Estimated by a model fitted to DFT

- TiS3(001) covered by RuIn3(101): ML-r2SCAN+rVV10 ideal work of separation 0.9 J m-2
- Pnma SrRuO3(010) on Fm-3m Au(110): ML-r2SCAN+rVV10 ideal work of separation 1.5 J m-2
- LaSe(100) covered by TiRe(100): ML-r2SCAN+rVV10 ideal work of separation 2.5 J m-2
- P63/mmc WB2(0001) on P6/mmm YSi2(11-20): ML-r2SCAN+rVV10 ideal work of separation 3.6 J m-2
- Ar(110) covered by TiO(20-1): ML-r2SCAN+rVV10 (remark: this method failed a lab check: work of separation) ideal work of separation 0.2 J m-2
- CoAl(110) in contact with CeO2(111) (fluorite type): ML-r2SCAN+rVV10 (remark: this method failed a lab check: a work of adhesion's change between two substrates) ideal work of separation 1.9 J m-2
- SrWO4(001) covered by TmTl(110): ML-r2SCAN+rVV10 (remark: this method failed a lab check: work of separation) ideal work of separation 1.3 J m-2
- YCuO2(11-20) covered by hexagonal NbN(10-12): ML-r2SCAN+rVV10 (remark: this method failed a lab check: work of separation) ideal work of separation 2.3 J m-2
- SiC2N4(111) covered by Rb2S(111): ML-r2SCAN+rVV10 ideal work of separation 1.1 J m-2
- PtAs2(100) covered by NaInS2(10-14): ML-r2SCAN+rVV10 ideal work of separation 0.6 J m-2
- YSi(001) covered by Ni3Se2(10-11): ML-r2SCAN+rVV10 ideal work of separation 1.8 J m-2
- ThTe(110) covered by Al(111): ML-r2SCAN+rVV10 ideal work of separation 1.6 J m-2